{"formula": "LiMn", "sg": "Fd-3m", "case": "(110) face", "xc": "ML-DFT (PBEsol)", "work function Φ [eV]": 3.7}
{"formula": "W3NbGa", "sg": "Cmmm", "case": "(311) face", "xc": "ML-DFT (r2SCAN)", "work function Φ [eV]": 4.5}
{"formula": "Cu4Sn", "sg": "R-3m", "case": "(0001) surface", "xc": "ML-DFT (r2SCAN)", "work function Φ [eV]": 4.6}
{"formula": "Ba3La21Pd7Au", "sg": "P6mm", "case": "(10-13) face", "xc": "ML-DFT (r2SCAN)", "work function Φ [eV]": 2.7}
{"formula": "Au2PtIrO8", "sg": "P2/m", "case": "(10-1) face", "xc": "ML-DFT (r2SCAN)", "work function Φ [eV]": 6.8}
{"formula": "CaCo2C2", "sg": "I4/mmm", "case": "(103) face", "xc": "ML-DFT (r2SCAN)", "work function Φ [eV]": 3.6}
{"formula": "Zr4GeN3", "sg": "P63/mmc", "case": "(21-30) face", "xc": "ML-DFT (r2SCAN)", "work function Φ [eV]": 2.9}
{"formula": "Zr2Ti7B8Mo3Pt2", "sg": "R-3m", "case": "(0001) face", "xc": "ML-DFT (r2SCAN)", "work function Φ [eV]": 4.4}